Properties predicted by machine learning for known or invented materials (not simulated directly).

When Ia-3 La2O3(110) on Fddd Sc2S3(001) is calculated with ML-r2SCAN+rVV10 (remark: this method failed a lab check), the separation work is 1.51 J m⁻².

We ran ML-HSE06 on a Mo7CS16(11-1) slab in Cm (from the bulk band edges) and found that its IP is 5.69 eV.

We ran ML-r2SCAN+rVV10 on Ir(111) on top of Sn-terminated CaSnO3(010) (remark: this method failed a lab check) and found that its ideal work of separation (W_sep) is 2.16 J m⁻².

When Ti4Ga6IrN in P4/n is calculated with ML-HSE06, the predicted energy band gap is 0.00 eV.

When Ag2BeSiSe4 in I-4 is calculated with ML-HSE06, the electronic contribution to the dielectric constant is 6.44.

We ran ML-r2SCAN with HSE06's shift on amorphous lead-phosphorus-tellurium-sulfur (36 at.% Pb, 4 at.% P, 29 at.% Te and 31 at.% S) (remark: a learned potential made the glass; this method failed a lab check) and found that its predicted Tauc gap energy E_T is 1.07 eV.

When an In(Cd) center in Hg3CdS4 in Pmn21 (in the growth that favours it most) is calculated with ML-r2SCAN+rVV10 with HSE06 band edges (remark: further charges may be stable), the formation energy (E_F = E_g/2) is -0.55 eV.

We ran an ML model of a dielectric-dependent hybrid with spin–orbit coupling on CaSnO3/PbZr0.25Sn0.75O3 on SrZr0.25Sn0.75O3(001) (remark: this method failed a lab check) and found that its conduction band offset (PbZr0.25Sn0.75O3 relative to CaSnO3) is 0.19 eV.

We ran ML-r2SCAN on the crystalline HfMoC2–SiO2 interface (remark: a learned potential made the glass) and found that its unrelaxed work of separation is 1.02 J m⁻².

We ran ML-r2SCAN on a MgZnCd11Te5Se8(310) slab in I-4 and found that its surface energy is 0.40 J m⁻².

We ran ML-r2SCAN on Ca2Pt6Ge in C2/m and found that its Drude plasma frequency is 3.71 eV.

We ran ML-r2SCAN on a dilute Mg dopant in wolfram in Pm-3n and found that its enthalpy of solution from the pure element is 1.41 eV.

We ran ML-HSE06 with spin–orbit coupling on the GeSn (Sn content 12.5%)–In0.125Al0.125Ga0.75As0.9375Sb0.0625 heterointerface, strained to InP (001) (remark: this method failed a lab check) and found that its conduction band offset (In0.125Al0.125Ga0.75As0.9375Sb0.0625 relative to Ge0.875Sn0.125) is 0.18 eV.

We ran an ML model of a dielectric-dependent hybrid with spin–orbit coupling on the Ba0.5Sr0.5HfO3–PbTiO3 heterointerface, strained to Ba0.5Ca0.5Zr0.75Sn0.25O3 (001) (remark: this method failed a lab check) and found that its conduction band offset (PbTiO3 relative to Ba0.5Sr0.5HfO3) is -2.20 eV.

We ran ML-r2SCAN on a learned potential's paths on Ba migration by the interstitial mechanism in BaZrTeO6 in P-31c (charge: 2, path: the easiest) and found that its activation energy for migration is 0.92 eV.

We ran ML-r2SCAN0 on Y3Sc7O14 in C2/m and found that its ΔH_f is -3.76 eV atom⁻¹.

We ran ML-r2SCAN on the IrSb–ZrO2 interface (remark: a learned potential made the glass; this method failed a lab check) and found that its metal gate effective work function is 4.69 eV.

We ran ML-HSE06 with spin–orbit coupling on the AlPSb (Sb content 37.5%)–AlGaAs (Al content 81.25%) heterointerface, strained to Ge (110) (remark: this method failed a lab check) and found that its valence band offset (AlP0.625Sb0.375 relative to Al0.8125Ga0.1875As) is 0.41 eV.

When amorphous Si27.4Zr6.5B2.2O49.9N14.1 is calculated with ML-r2SCAN with HSE06's shift (remark: a learned potential made the glass; this method failed a lab check), the predicted Tauc gap energy E_T is 4.44 eV.

When the (11-20) surface of Al3V9CrCu2Te4 in P-3m1 is calculated with ML-r2SCAN, the surface energy is 1.19 J m⁻².

We ran ML-r2SCAN+rVV10 on P4/mmm TiAlN2(001) [rock salt (100)] on R3m Sb2TeSe2(0001), fit 2 (remark: this method failed a lab check) and found that its separation work is 0.98 J m⁻².

When RaCaO2 in Pnma is calculated with ML-r2SCAN, the m_h* is 2.57 mₑ.

We ran ML-r2SCAN+rVV10 with HSE06 band edges on a Mg(La) center in La3SbS6 in Cmc21 (in the growth that favours it most) (remark: further charges may be stable) and found that its formation energy (E_F = E_g/2) is 0.81 eV.

When Ta2FeNi in Fm-3m is calculated with ML-r2SCAN, the shear modulus is 57 GPa.

When F on Te's site in Li8N2Te in I41md is calculated with ML-HSE06 (remark: further charges may be stable), the trap level E_t − E_v (+1/0) is 1.66 eV.

We ran ML-HSE06 on an Ag2HfO3(10-1) slab in P21/m (from the bulk band edges) and found that its IP is 6.21 eV.

When C5H5N2AuO4 in P-1 is calculated with ML-r2SCAN and r2SCAN+rVV10, the total (electronic + ionic) dielectric constant is 4.48.

We ran ML-r2SCAN on a ScZnAsO(001) slab in P4/nmm (from the bulk band edges) and found that its IP is 4.68 eV.

When amorphous SiO2/HfO2 with an oxide layer of 50% Ge and 50% Y is calculated with ML-r2SCAN (remark: a learned potential made the glass; this method failed a lab check; the HfO2 is largely crystalline), the V_t shift is -0.190 V.

When Ti2NiRhV2 in R-3m is calculated with ML-r2SCAN+rVV10, the shear modulus is 78 GPa.

We ran ML-r2SCAN on NiAgGe2Rh4 in Cmm2 and found that its electron-phonon resistivity at 300 K is 23.9 μΩ cm.

When the Ag3Ni–ZrO2 interface, with 4.5 interfacial O atoms per nm² is calculated with ML-r2SCAN (remark: a learned potential made the glass; this method failed a lab check), the metal gate effective work function is 5.27 eV.